Calculated results with some random noise added

crystal, space group, system, functional, remark, result
4H-SiC, P63mc, interstitial F directly beside one F atom in an interstitial position, approximate HSE06, -, energy of the 0/-2 transition above the valence band top 2.16 eV
hexagonal GaN, -, S on the N sublattice with a single Sn atom replacing Ga as its nearest neighbour, approximate HSE06, -, ε(+2/+1) referenced to the valence band edge 3.07 eV
bixbyite Y2O3, -, single Si atom replacing Y next to the O vacancy, approximate HSE06, -, +1/-1 thermodynamic level (from VBM) 4.62 eV
monoclinic ZrO2, P21/c, complex of nitrogen at an oxygen site and a H_i interstitial, approximate HSE06, N_O–H_i(+5) may not be converged, transition level above valence band (+5/+2) 1.46 eV
α-Al2O3, -, C_Al-O_i pair, approximate HSE06, the host may rearrange around C_Al–O_i(+3), "+3/+2 level, VBM-referenced 0.94 eV"
diamond (C), -, vacancy on the C sublattice next to N on the C sublattice, approximate HSE06, -, thermodynamic +1/0 level above the valence band 1.3 eV